compound, functional, interfacial energy [J m-2]
HfAl₃ on a ZnO (0001̄) substrate, ML-r2SCAN, -3.7
Er3Si5 on c-BN(001), ML-r2SCAN, 2.9